Surrogate-model predictions

crystal & theory & remark & result \\
\hline
Ce(001) deposited on TiO2-terminated cubic perovskite-type SrTiO$_{3}$(001) & ML-estimated r²SCAN+rVV10 & this method failed a lab check: a work of adhesion's change between two substrates & separation work 2.46 J m⁻² \\
Fm-3m NdSe(100) on Immm V3B4(112) & ML-estimated r²SCAN+rVV10 & - & ideal work of separation (W$_{sep}$) 2.07 J m⁻² \\